## Hg solute in Ni at 700 K
ML-r2SCAN results
free energy of segregation to grain boundaries: -0.79 eV

## Ca24MnRu5O36 (P-3), H on O's site, in the growth that favours it most
ML-r2SCAN with HSE06 band edges results
remark: further charges may be stable
formation energy with Fermi level in mid gap: 1.23 eV

## non-crystalline Al₂O₃-SiO₂-CaO-Y₂O₃ (41.9 mol% Al₂O₃, 10.3 mol% CaO and 5.1 mol% Y₂O₃, balance SiO₂)
ML-r2SCAN+rVV10 results
remark: a learned potential made the glass
Young's modulus: 106 GPa

## Co2Ni6Te8Au (I-4)
ML-r2SCAN results
plasma frequency: 2.37 eV

## rhombohedral CdCl₂(0001)/tetragonal Li₂CN₂(101)
ML-r2SCAN+rVV10 with HSE06 band edges results
valence offset (film less substrate): -3.69 eV

## double perovskite Ba₂ZnMoO₆
ML-r2SCAN results
electronic permittivity by r2SCAN: 5.03

## tetragonal Fe₆CoGe (P4/mmm)
ML-PBEsol results
phonon-limited resistivity at 300 K: 13.1 μΩ cm

## hexagonal CsBiO₃ (P6₃/mmc), Cs antisite on the Bi site
ML-r2SCAN with HSE06 band edges results
remark: further charges may be stable
transition level above valence band (0/-1): 1.71 eV

## monoclinic Zn₃AsI₃ (Pm)
ML-r2SCAN+rVV10 results
energy of formation: -0.52 eV/atom

## AlP₀.₁₂₅As₀.₈₇₅/In₀.₁₂₅Al₀.₅₆₂₅Ga₀.₃₁₂₅P heterojunction on a (001) GaP substrate
ML-HSE06 + spin-orbit coupling results
remark: this method failed a lab check
electron barrier from the first layer into the second: 0.15 eV

## R3m InGaZnO4(11-20) on P-3m1 Ge2As2Te5(0001)
ML-r2SCAN+rVV10 results
remark: this method failed a lab check
work of separation: 0.46 J/m²

## tetragonal ZnIn₂Se₄(100)/cubic PbS(100)
ML-r2SCAN+rVV10 with HSE06 band edges results
valence offset (film less substrate): -2.01 eV

## Sr15Nb3Bi2O22 (Pmmm)
ML-r2SCAN results
predicted band gap: 0.00 eV

## orthorhombic TlCuZrS₃ (Cmcm)
ML-r2SCAN+rVV10 results
energy of formation: -1.19 eV/atom

## (021) orthorhombic ZrRhPt surface (Cmcm)
ML-r2SCAN results
work function: 3.97 eV

## monoclinic MgPbHgO₂Cl₂ (Cm)
ML-r2SCAN results
energy of formation: -1.57 eV/atom